To the reader: each result here is what a machine-learned model estimates the named functional would give, not a calculation or measurement. Some random noise has been added.

For Ag(001) deposited over an amount of B equivalent to 1/4 ML on TiN(110) (rock salt structure) (remark: not checked against measurements), ML-predicted r2SCAN gives the separation energy per unit area (after relaxation, impurity kept on the side that minimizes the energy) as 1.6 J/m2.
For the interface between CuAu(101) and Ti-ended TiB2(0001) (aluminium diboride structure) containing 1.1e15 H atoms per square centimetre (remark: not checked against measurements), the relaxed work of separation (impurity left on the energetically preferred surface) at the ML-predicted r2SCAN level of theory is 1.58 J/m².
For the relaxed adhesion energy (work per area to split the interface, minimized over which surface keeps the impurity) for aluminium diboride-type YB2(10-11) coated with NiAl(110), with O at 0.31 monolayer coverage at the boundary (remark: this method has passed no lab check, and failed one on pairs that react), the ML-predicted r2SCAN+rVV10 value is about 0.94 J/m².
Question: For a film of Os(0001) on CaF2(111) (fluorite structure) with 6.7 atoms/nm² of B at the interface (remark: not checked against measurements), what is the impurity-modified work of separation in ML-predicted r2SCAN? Answer: about 0.77 J/m2.
ML-predicted r2SCAN+rVV10 puts the work of separation (relaxed separated slabs minus the joined interface, per unit area, with the impurity on its preferred side) for the Au(111)/A-type sesquioxide-type La2O3(0001) interface after the addition of 1.3e15 atoms/cm² of H (remark: this method failed a lab check: a work of adhesion's change between two substrates) at 0.5 J/m2.
